Surrogate-model predictions

Q: What does ML-predicted r²SCAN+rVV10 give for a Bi4Se3(0001) [R-3m]/LaN(100) [Fm-3m] junction (remark: this method failed a lab check: work of separation)?
A: The ideal work of separation (W_sep) is 0.72 J/m^2.

Q: What does ML-predicted r²SCAN+rVV10 give for Pm-3m PrMg(110) on P213 RhSi(110)?
A: The ideal work of separation (W_sep) is 2.93 J/m^2.

Q: What does ML-predicted r²SCAN+rVV10 give for a BeTe(111)B [F-43m]/CaI2(0001) [P-3m1] junction?
A: The ideal work of separation (W_sep) is 0.12 J/m^2.

Task: estimate the ML-predicted r²SCAN+rVV10 result for a Bi2Ir2O7(111) [Fd-3m]/SrZn2P2(0001) [P-3m1] junction (remark: this method failed a lab check: work of separation).
Answer: ideal work of separation (W_sep) 1.5 J/m^2

Task: estimate the ML-predicted r²SCAN+rVV10 result for a Hf(0001) [P63/mmc]/CsCl(110) [Pm-3m] junction (remark: this method failed a lab check: work of separation).
Answer: ideal work of separation (W_sep) 0.66 J/m^2

Task: estimate the ML-predicted r²SCAN+rVV10 result for a TmTl(110) [Pm-3m]/PtTe2(0001) [P-3m1] junction.
Answer: ideal work of separation (W_sep) 1.41 J/m^2

Q: What does ML-predicted r²SCAN+rVV10 give for P63/mmc Cr2AlC(0001) on Pm-3m Ni3Si(100)?
A: The ideal work of separation (W_sep) is 5.7 J/m^2.

Task: estimate the ML-predicted r²SCAN+rVV10 result for a Ti2AlC(0001) [P63/mmc]/Pt(100) [Fm-3m] junction.
Answer: ideal work of separation (W_sep) 6.44 J/m^2

Q: What does ML-predicted r²SCAN+rVV10 give for an AlN(0001)B [P63mc]/K3Bi(0001) [P63/mmc] junction?
A: The ideal work of separation (W_sep) is 1.92 J/m^2.

Task: estimate the ML-predicted r²SCAN+rVV10 result for an Al(111) [Fm-3m]/NdCd(100) [Pm-3m] junction.
Answer: ideal work of separation (W_sep) 2.23 J/m^2

Q: What does ML-predicted r²SCAN+rVV10 give for an YPt3(111) [Pm-3m]/Ge(111) [Fd-3m] junction (remark: this method failed a lab check: work of separation)?
A: The ideal work of separation (W_sep) is 2.66 J/m^2.

Q: What does ML-predicted r²SCAN+rVV10 give for P-4m2 AlInP2(112) [zincblende (110)] on P4/nmm SrHCl(001)?
A: The ideal work of separation (W_sep) is 0.44 J/m^2.